Estimates, from a fitted model

Columns: ML-estimated Debye temperature [kelvins]; ML-estimated bulk modulus [gigapascals]
Nd2Cu2Au (P4/mbm, #127) = 193 71
ZnO0.31Se0.69 = 296 82
Hf4ZrC4 (I4/m, #87) = 491 211
Ge3SbP2 = 273 41.3
Rb4GdS5Se4O10 = 209 21.5
TaP3 = 468 144
RuIn2.98Zn0.02 (P42/mnm) = 271 82
Ba3Zn3GePdO10 = 346 97
TbNbC2 = 564 197
Zn6Rh3IBr3 = 205 45.3
Sr2Cr2Cu2NiO2 = 292 82
Sc2WSe2O10 = 341 63
B2Ti2As2OF2 = 359 68
NaCeCo4 = 255 99
K6TbTe3SCl19 = 167 15.5
Ni2SiSn = 363 142
Tb0.44La0.56RhIn5 = 239 75
Ti3Al0.21Ga0.79 = 438 112
Hf3Sb4Ag4 = 207 85
Na2MgIn = 228 23.3
Sr7Ag3 = 153 19.8
Mo3Au = 310 249
HoMn13 = 417 120
Ru17Se15 = 309 145